Rough figures, taken from calculations and perturbed at random

crystal	symmetry	system	functional	remark	result
silicon	-	In_Si-F_i pair	approximate HSE06	-	binding energy (positive if they attract) (between neutral defects) 2.25 eV
alpha-quartz SiO2	P3221	substitutional Mg on the Si site next to Sn occupying one Si site	approximate HSE06	-	binding energy (positive if they attract) (Mg_Si(-1) + Sn_Si(0) → Mg_Si–Sn_Si(-1)) 0.14 eV
monoclinic Ga2O3	-	Li at an interstitial site directly beside Be on the Ga sublattice	approximate HSE06	-	binding energy (positive if they attract) (Be_Ga(0) + Li_i(+1) → Be_Ga–Li_i(+1)) 0.03 eV
α-Al2O3	-	N on the O site beside C in place of one Al atom	approximate HSE06	C_Al–N_O(+4) has rearranged away from the named sites	defect-pair binding energy for C_Al(+1) + N_O(+3) → C_Al–N_O(+4) 2.67 eV
monoclinic HfO2	-	nearest-neighbour configuration of S occupying one O site and an interstitial Li atom	approximate HSE06	a level of S_O–Li_i may be missing	equilibrium binding energy at mid-gap 0.03 eV
HfZrO4	Pc	complex of scandium substituting for hafnium and a titanium atom occupying a hafnium site, an ordered alloy	approximate HSE06	the host may rearrange around Sc_Hf–Ti_Hf(+2); the host may rearrange around Sc_Hf(+1)	energy gain upon Sc_Hf(+1) + Ti_Hf(+1) → Sc_Hf–Ti_Hf(+2) -0.03 eV
zinc-blende ZnSe	-	1NN complex of an interstitial H atom with the Cl_Se substitutional defect	approximate HSE06	Cl_Se–H_i(+2) is lower with its parts further apart	complex binding energy for total charge +2 -0.43 eV
beta-Si3N4	-	C substituting for Si and a vacant N site side by side	approximate HSE06	C_Si–v_N can rearrange into a lower defect	neutral complex dissociation energy 2.46 eV
wurtzite AlN	P63mc	substitutional yttrium on the aluminum sublattice beside beryllium at an aluminum site	approximate HSE06	the host may rearrange around Be_Al–Y_Al(+1)	binding energy for Be_Al(0) + Y_Al(+1) → Be_Al–Y_Al(+1) 0.44 eV
tetragonal SrTiO3	-	1NN complex of Al occupying one Ti site with a vacant Sr site	approximate HSE06	sensitive to the host's soft mode; the perfect host can distort, which the reference lacks; the host may rearrange around Al_Ti–v_Sr(0); the host may rearrange around v_Sr(0)	complex binding energy with E_F at the host's own trapped hole's level 0.52 eV
zinc-blende GaP	-	nearest-neighbour pair of the Si_Ga substitutional defect and Zn substituting for Ga	approximate HSE06	-	energy lowering upon pairing, Si_Ga(+1) + Zn_Ga(-1) → Si_Ga–Zn_Ga(0) 0.11 eV
4H-SiC	-	P substituting for Si paired with the Si monovacancy at nearest-neighbour distance	approximate HSE06	P_Si–v_Si can rearrange into a lower defect; v_Si(-4) may not be converged; v_Si can rearrange into a lower defect	binding energy with the Fermi level at the conduction band's bottom 2.5 eV
bixbyite Sc2O3	-	Si replacing a Sc atom next to a missing O atom	approximate HSE06	-	energy released by the reaction Si_Sc(+1) + v_O(0) → Si_Sc–v_O(+1) 0.3 eV
h-BN	-	missing N atom beside the B vacancy	approximate HSE06	v_B can rearrange into a lower defect	binding energy associated with v_B(-1) + v_N(+1) → v_B–v_N(0) 4.61 eV
rock-salt MgO	-	Li replacing a Mg atom beside F in place of one O atom	approximate HSE06	-	binding energy (positive if they attract) (F_O(+1) + Li_Mg(-1) → F_O–Li_Mg(0)) 0.72 eV
InGaZnO4	P2/m	N occupying one O site immediately neighbouring the Li_Zn substitutional defect, an ordered alloy	approximate HSE06	-	binding energy (positive if they attract) (Li_Zn(-1) + N_O(0) → Li_Zn–N_O(-1)) -0.17 eV
wurtzite GaN	-	Li replacing a Ga atom paired with Si in place of one Ga atom	approximate HSE06	-	binding energy (attraction positive) for Li_Ga(-1) + Si_Ga(+1) → Li_Ga–Si_Ga(0) 0.75 eV
In0.5Ga0.5As, with In and Ga in alternate (001) planes (the real alloy is mostly random)	-	S_As substitution next to a H_i interstitial	approximate HSE06	-	binding energy of the complex formed via S_As(+1) + H_i(+1) → S_As–H_i(+2) -0.17 eV
zinc-blende InP	-	substitutional O on the P site paired with P at a site normally held by In at nearest-neighbour distance	approximate HSE06	-	reaction energy gain for O_P(+1) + P_In(0) → O_P–P_In(+1) 2.12 eV
SiGe, ordered as zinc blende (the real alloy is random)	-	empty Si lattice site in the first coordination shell of the Ge vacancy	approximate HSE06	v_Ge–v_Si can rearrange into a lower defect; v_Ge(-1) can rearrange into a lower defect	defect-pair binding energy for v_Ge(-1) + v_Si(-1) → v_Ge–v_Si(-2) 1.93 eV
C	Fd-3m	Al on C's site next to interstitial H	approximate HSE06	-	fixed-charge binding energy for Al_C(-1) + H_i(0) → Al_C–H_i(-1) -0.06 eV
monoclinic ZrO2	-	Mg_Zr-Ti_Zr complex	approximate HSE06	the host may rearrange around Mg_Zr–Ti_Zr(+2); the host may rearrange around Mg_Zr(+1)	binding energy (positive if they attract) (Mg_Zr(+1) + Ti_Zr(+1) → Mg_Zr–Ti_Zr(+2)) -0.53 eV
bulk 2H-MoS2	-	Nb on Mo's site next to O on S's site	approximate HSE06	-	binding energy with pair and constituents neutral 0.06 eV
cubic Y2O3	-	complex of silicon substituting for yttrium and zirconium at an yttrium site	approximate HSE06	-	binding energy of the neutral pair 1.81 eV